Estimated by a model fitted to DFT

Task: estimate the estimated HSE06 result for the complex formed by a Mo dopant on a Ga site and interstitial Cr (Mo_Ga–Cr_i) in GaN.
Answer: E_b (energy released on pairing) for E_F at the CBM 1.22 eV